Within ML-r2SCAN+U, with HSE06's ε∞, monoclinic Cu2CeSrO4 (space group C2/m) is found to have a static dielectric constant ε0 of 12.